Al2 Ir3 La1 (space group P6/mmm, #191) by ML-r2SCAN meta-GGA → DOS(E<sub>F</sub>) 0.464 per eV per atom
Al1 Au2 Rh2 (space group Immm, #71) by ML-r2SCAN meta-GGA → DOS(E<sub>F</sub>) 0.519 per eV per atom
Ga1 In5 Sr1 (space group P4/mmm, #123) by ML-r2SCAN meta-GGA → DOS(E<sub>F</sub>) 0.408 per eV per atom
Sr<sub>2</sub>C<sub>12</sub>HF (space group P-6m2, #187) by ML-r2SCAN meta-GGA → DOS(E<sub>F</sub>) 0.165 per eV per atom
Ca1 Rh2 Y1 (space group P4/mmm, #123) by ML-r2SCAN meta-GGA → DOS(E<sub>F</sub>) 0.405 per eV per atom
Ge2 Mg1 Y2 (space group P4/mbm, #127) by ML-r2SCAN meta-GGA → DOS(E<sub>F</sub>) 0.255 per eV per atom
Hf3Rh (space group P4/mmm) by ML-r2SCAN meta-GGA → DOS(E<sub>F</sub>) 0.87 per eV per atom
Cu3 S2 Se1 (space group Imm2, #44) by ML-r2SCAN meta-GGA → DOS(E<sub>F</sub>) 0.81 per eV per atom
Cu9 Mg1 Si4 (space group I4/mcm, #140) by ML-r2SCAN meta-GGA → DOS(E<sub>F</sub>) 0.169 per eV per atom
Au2 Ga1 Sc1 Sn1 (space group I4mm, #107) by ML-r2SCAN meta-GGA → DOS(E<sub>F</sub>) 0.384 per eV per atom
umangite (Cu<sub>3</sub>Se<sub>2</sub>) by ML-r2SCAN meta-GGA → DOS(E<sub>F</sub>) 0.78 per eV per atom
In1 Sb1 Ti4 (space group Cmmm, #65) by ML-r2SCAN meta-GGA → DOS(E<sub>F</sub>) 0.72 per eV per atom